Gd$_3$Am$_2$O$_{10}$ (gadolinium americium oxide) [C2/m, no. 12], (31$\bar{2}$) face
functional: ML-DFT-r2SCAN
surface energy: 0.9 J/m2

Cu$_4$MnTe$_4$ (copper manganese telluride) [P$\bar{3}$m1, no. 164], (0001) face
functional: ML-rev-vdW-DF2
surface energy: 0.1 J/m2

Cd$_3$Mn$_2$Ir$_2$O$_{12}$ (cadmium manganese iridium oxide) [P1, no. 1], (001) face
functional: ML-DFT-r2SCAN
surface energy: 1.0 J/m2

AuAl31As31I [R3m], (11-20) surface
functional: ML-DFT-r2SCAN
surface energy: 0.7 J/m2

Y$_{12}$Mn$_3$PaO$_{28}$ (yttrium manganese protactinium oxide) [C2/m, no. 12], (201) face
functional: ML-DFT-r2SCAN
surface energy: 1.0 J/m2

V4MnRu [Cmmm], (100) surface
functional: ML-DFT-r2SCAN
surface energy: 2.8 J/m2

Mg$_2$Sb (magnesium antimonide) [P$\bar{6}$2m, no. 189], (11$\bar{2}$0) face
functional: ML-DFT-r2SCAN
surface energy: 0.4 J/m2

LiNi2Rh3 [P-3m1], (0001) surface
functional: ML-DFT-r2SCAN
surface energy: 1.7 J/m2

NiMnSe$_3$ (nickel manganese selenide) [R$\bar{3}$, no. 148], (10$\bar{1}$1) face
functional: ML-DFT-r2SCAN
surface energy: 0.5 J/m2

calcium orthostannate(11$\bar{2}$0) slab [P$\bar{6}$2m, no. 189]
functional: ML-DFT-r2SCAN
surface energy: 1.0 J/m2

ordered Ba$_{0.3}$Ca$_{0.7}$(31$\bar{1}$) slab [C2/m, no. 12]
functional: ML-DFT-r2SCAN
surface energy: 0.4 J/m2

Pd-Ga compound PdGa$_8$ [I4/mmm, no. 139], (101) face
functional: ML-DFT-r2SCAN
surface energy: 0.5 J/m2

Al$_4$Si$_6$Ir$_9$(0001) slab [P6$_3$/mmc, no. 194]
functional: ML-DFT-r2SCAN
surface energy: 1.8 J/m2

Sc2Ti3Si4 [Pnma], (112) surface
functional: ML-DFT-r2SCAN
surface energy: 1.9 J/m2

SnVGa [P-62m], (30-32) surface
functional: ML-DFT-r2SCAN
surface energy: 0.9 J/m2

orthorhombic lithium thioindate(120) slab
functional: ML-DFT-r2SCAN
surface energy: 0.6 J/m2

Tl2Mg3Te4 [Pnma], (001) surface
functional: ML-r2SCAN+rVV10
surface energy: 0.3 J/m2

Pm$_2$HgSe (promethium mercury selenide) [P4/mmm, no. 123], (110) face
functional: ML-DFT-r2SCAN
surface energy: 0.7 J/m2

V$_2$Fe$_3$Ge (vanadium iron germanide) [P6$_3$/mmc, no. 194], (20$\bar{2}$3) face
functional: ML-DFT-r2SCAN
surface energy: 2.2 J/m2

CaZr$_2$S$_3$ (calcium zirconium sulfide) [P$\bar{3}$m1, no. 164], (10$\bar{1}$2) face
functional: ML-DFT-r2SCAN
surface energy: 0.6 J/m2

Sc-Mn-Cu-Ir compound Sc$_{21}$Mn$_2$Cu$_3$Ir$_{16}$ [Immm, no. 71], (103) face
functional: ML-DFT-r2SCAN
surface energy: 1.9 J/m2

Nb-Cu compound NbCu$_2$ [P6$_3$/mmc, no. 194], (21$\bar{3}$0) face
functional: ML-DFT-r2SCAN
surface energy: 2.3 J/m2

Bi$_2$NiSb$_2$Te$_3$(10$\bar{1}$7) slab [R3m, no. 160]
functional: ML-r2SCAN+rVV10
surface energy: 0.5 J/m2

Zr-Ag compound ZrAg [P4/nmm, no. 129], (102) face
functional: ML-DFT-r2SCAN
surface energy: 1.6 J/m2

Ag$_2$GeAs$_2$O$_9$(100) slab [Cmce, no. 64]
functional: ML-DFT-r2SCAN
surface energy: 0.5 J/m2

Ag$_3$Ga$_3$Zn$_4$Be$_2$Se$_{12}$(0001) slab [P$\bar{6}$m2, no. 187]
functional: ML-DFT-r2SCAN
surface energy: 0.4 J/m2

Li-Ca compound LiCa$_3$ [Pm$\bar{3}$m, no. 221], (111) face
functional: ML-DFT-r2SCAN
surface energy: 0.5 J/m2

ZnZrN2 [R32], (01-12) surface
functional: ML-DFT-r2SCAN
surface energy: 1.4 J/m2

Y-Rh-Cu compound Y$_3$RhCu$_2$ [P4/mmm, no. 123], (103) face
functional: ML-DFT-PBEsol
surface energy: 1.2 J/m2

SnSeO(11$\bar{2}$0) slab [P3m1, no. 156]
functional: ML-r2SCAN+rVV10
surface energy: 0.7 J/m2

K$_5$In$_3$F$_{14}$ (potassium indium fluoride) [P4/mnc, no. 128], (001) face
functional: ML-DFT-r2SCAN
surface energy: 0.3 J/m2

Tm3NbO7 [P-1], (102) surface
functional: ML-DFT-r2SCAN
surface energy: 1.0 J/m2